Surrogate-model predictions for known or invented materials (not calculations).

Mg7ZnPd (P-4m2) | ML-r²SCAN | RMS Fermi velocity 10 ×10⁵ m/s
YPtAu (Cmcm) | ML-r²SCAN | spectral reflectance R(λ) at 550 nm 46 %
YAu2Ga3 (P4/mmm) | ML-r²SCAN | imaginary part of the dielectric constant due to interband transitions at 5 eV 5.9
cubic double perovskite MnO6Sr2Te | ML-r²SCAN+U | linear pressure coefficient of E_g -16 meV/GPa
KPtNdS3 (Cmcm) | ML-r²SCAN + spin-orbit coupling | valence-band spin-splitting strength α_v 0.000 eV Å
orthorhombic Sn2S3(001)/trigonal CaMg2As2(0001) interface | ML-r²SCAN+rVV10 | interface dipole potential step ΔV 0.7 eV
Al2Ca5Se6Sn2Te4 (Pnma, no. 62) | ML-HSE | estimated smallest direct gap 1.9 eV
SrRuO4 (I41/amd) | ML-HSE | sub-gap reflectivity R 0.09